B3As2P (space group Imm2), vacancy-mediated B self-diffusion, ion charge: 3, path: the easiest
functional: ML-HSE06 on a learned potential's paths
migration barrier: 3.23 eV

Ag2CdGeTe4 (space group Pc)
functional: ML-HSE06
predicted band gap: 1.01 eV

LuYAl2O6 (space group Pmn21)
functional: ML-r2SCAN
static dielectric constant: 16.5

Hf5Zr5Si8Mo2 (space group P4/m)
functional: ML-r2SCAN
phonon-limited resistivity at 300 K: 59 μΩ cm